Machine-learning estimates for known or invented materials (not simulated directly)

Q: What does ML-r²SCAN+rVV10 give for a-Y–Sb–Te (5 at.% Y, 52 at.% Sb and 43 at.% Te) (remark: a learned potential made the glass)?
A: The mass density ρ$_{m}$ is 5.91 g/cm^3.

Task: estimate the ML-r²SCAN+rVV10 result for a-AlTaTiO$_{x}$ (Al:Ta:Ti = 52:37:11) (remark: a learned potential made the glass).
Answer: mass density ρ$_{m}$ 5.48 g/cm^3

Task: estimate the ML-r²SCAN+rVV10 result for a-BSiTaO$_{x}$ (B:Si:Ta = 38:32:30) (remark: a learned potential made the glass).
Answer: mass density ρ$_{m}$ 3.94 g/cm^3

Task: estimate the ML-r2SCAN result for amorphous Fe63Co14B16Si7 (remark: a learned potential made the glass).
Answer: mass density ρ$_{m}$ 7.33 g/cm^3

Q: What does ML-r²SCAN+rVV10 give for a-PbLaO$_{x}$ (Pb:La = 53:47) (remark: a learned potential made the glass)?
A: The mass density ρ$_{m}$ is 7.21 g/cm^3.

Task: estimate the ML-r²SCAN+rVV10 result for a-Si-Mg-O-N (cation ratio Si:Mg = 61:39, N/(N+O) = 0.41) (remark: a learned potential made the glass).
Answer: mass density ρ$_{m}$ 2.85 g/cm^3

Task: estimate the ML-r²SCAN+rVV10 result for a-Hf–Ge–As–Se (27 at.% Hf, 8 at.% Ge, 20 at.% As and 45 at.% Se) (remark: a learned potential made the glass).
Answer: mass density ρ$_{m}$ 7.38 g/cm^3

Task: estimate the ML-r²SCAN+rVV10 result for a-SiBaLaO$_{x}$ (Si:Ba:La = 59:33:8) (remark: a learned potential made the glass).
Answer: mass density ρ$_{m}$ 3.98 g/cm^3

Task: estimate the ML-r²SCAN+rVV10 result for a-WHfAlO$_{x}$ (W:Hf:Al = 60:28:12) (remark: a learned potential made the glass).
Answer: mass density ρ$_{m}$ 5.96 g/cm^3

Task: estimate the ML-r²SCAN+rVV10 result for a-Ge–Sb–Te (19 at.% Ge, 45 at.% Sb and 36 at.% Te) (remark: a learned potential made the glass).
Answer: mass density ρ$_{m}$ 5.87 g/cm^3

Task: estimate the ML-r²SCAN+rVV10 result for amorphous Sn23Ge17S60 (remark: a learned potential made the glass).
Answer: mass density ρ$_{m}$ 3.67 g/cm^3

Task: estimate the ML-r²SCAN+rVV10 result for amorphous Si63B32Zr5 oxide (remark: a learned potential made the glass).
Answer: mass density ρ$_{m}$ 2.23 g/cm^3

Q: What does ML-r²SCAN+rVV10 give for amorphous Ta57Y43 oxide (remark: a learned potential made the glass)?
A: The mass density ρ$_{m}$ is 7.05 g/cm^3.

Task: estimate the ML-r²SCAN+rVV10 result for a-Ge–Te–Se (14 at.% Ge, 42 at.% Te and 44 at.% Se) (remark: a learned potential made the glass).
Answer: mass density ρ$_{m}$ 4.92 g/cm^3

Task: estimate the ML-r²SCAN+rVV10 result for a-LaTeZrO$_{x}$ (La:Te:Zr = 59:35:6) (remark: a learned potential made the glass).
Answer: mass density ρ$_{m}$ 5.85 g/cm^3

Task: estimate the ML-r²SCAN+rVV10 result for a-TeSiLaO$_{x}$ (Te:Si:La = 47:30:23) (remark: a learned potential made the glass).
Answer: mass density ρ$_{m}$ 4.90 g/cm^3